Surrogate-model predictions

compound & symmetry & case & method & remark & result \\
\hline
GaSb & - & Si_Ga with a neighbouring V_Ga carrying total charge -2, zinc-blende & estimated r2SCAN & - & migration energy 1.86 eV \\
low quartz (SiO2) & - & complex of a Ga_Si substitution and Sn replacing a Si atom & ML-HSE06 & - & binding energy (positive if they attract) (Ga_Si(0) + Sn_Si(0) → Ga_Si–Sn_Si(0)) 0.15 eV \\
rutile TiO2 & P42/mnm & single K atom replacing Ti in the first coordination shell of a single Li atom replacing Ti & ML-HSE06 & - & energy gain upon K_Ti(+1) + Li_Ti(-1) → K_Ti–Li_Ti(0) 1.45 eV \\
tetragonal rutile SnO2 & - & one Ga atom in place of a host Sn atom directly beside Sr substituting for Sn & ML-estimated HSE06 & shallow levels aren't counted & ε(-2/-3) measured down from the conduction band edge 0.78 eV \\
polar orthorhombic HfO2 & - & F_i-Na_i pair & estimated HSE06 & shallow levels aren't counted & E(0/-2) − E_VBM 5.72 eV \\
baddeleyite (ZrO2) & - & Ag_Zr substitutional defect with Na at a site normally held by Zr as its nearest neighbour & ML-predicted HSE06 & - & binding energy (positive if they attract) (Ag_Zr(-2) + Na_Zr(-1) → Ag_Zr–Na_Zr(-3)) 0.76 eV \\
zinc-blende ZnSe & F-43m & Ca_Zn substitution paired with Cu at a Zn site & ML-HSE06 & shallow levels aren't counted & +1/0 transition level relative to the CBM (downward) 2.34 eV \\
zinc-blende InP & - & Fe_In-V_In pair & ML-estimated HSE06 & - & binding energy (positive if they attract) (Fermi level at the conduction band's bottom) -0.59 eV \\
diamond cubic Si & - & Ag replacing a Si atom paired with S substituting for Si & ML-HSE06 & shallow levels aren't counted & ε(+2/+1) referenced to the valence band edge 0.02 eV \\
wurtzite AlN & - & Sr substituting for Al in the first coordination shell of the B_Al substitutional defect & surrogate HSE06 & shallow levels aren't counted & +2/+1 level below the conduction band minimum 5.52 eV \\
2H-WSe2 & - & Li_W-Zr_W complex & ML-HSE06 & shallow levels aren't counted & 0/-1 charge-state transition energy above the VBM 0.17 eV \\
θ-Al2O3 & - & substitutional Sc on the Al sublattice beside F substituting for O & ML-estimated HSE06 & shallow levels aren't counted & +1/-1 charge-state transition energy above the VBM 5.7 eV \\
InGaZnO4 & P2/m & interstitial Na beside Li substituting for Zn, an ordered alloy & estimated HSE06 & - & E_B (neutral) 3.04 eV \\
hexagonal La2O3 & - & interstitial Be and the O monovacancy on neighbouring sites & ML-predicted HSE06 & shallow levels aren't counted & E(+2/+1) − E_VBM 4.28 eV \\
GeO2 & P42/mnm & In migration by the vacancy mechanism, rutile, on Ge's site, paired with a vacancy of Ge, charge -5 & estimated HSE06 & - & migration barrier 2.53 eV \\
diamond (C) & - & complex of an Au atom occupying a C site and a Sb atom occupying a C site & estimated HSE06 & - & binding energy (positive if they attract) (Au_C(-2) + Sb_C(+1) → Au_C–Sb_C(-1)) 3.52 eV \\
4H-SiC & - & complex of one Co atom in an interstitial position and the C_i defect at nearest-neighbour separation & estimated HSE06 & shallow levels aren't counted & thermodynamic 0/-1 level above the valence band 2.35 eV \\
diamond-cubic Ge & Fd-3m & one Cu atom in an interstitial position directly beside a single Co interstitial & estimated HSE06 & shallow levels aren't counted & position of the +2/0 level above the VBM 0.65 eV \\
wurtzite GaN & - & Zr at a site normally held by Ga and Mn occupying one Ga site on neighbouring sites & ML-predicted HSE06 & - & defect-pair binding energy for Mn_Ga(-1) + Zr_Ga(+1) → Mn_Ga–Zr_Ga(0) 0.61 eV \\
β-Si3N4 & - & S in place of one N atom beside P substituting for Si & estimated HSE06 & - & binding energy (positive if they attract) (Fermi level at mid-gap) 0.09 eV \\
cubic Sc2O3 & - & one W atom in place of a host Sc atom in the first coordination shell of an extra H atom between lattice sites & ML-predicted HSE06 & shallow levels aren't counted & ε(-1/-2) − E_V 5.41 eV \\
elemental silver & Fm-3m, No. 225 & vacancy-mediated vanadium diffusion on the Ag sublattice, fcc & surrogate r2SCAN & - & migration barrier 0.59 eV \\
AlAs & F-43m & +2 state of interstitially diffusing Ru, zinc-blende & estimated r2SCAN & - & migration enthalpy 1.38 eV \\
BeO & P63mc & migration of interstitial As, wurtzite, charge +3 & surrogate HSE06 & - & hopping barrier for long-range diffusion 2.22 eV \\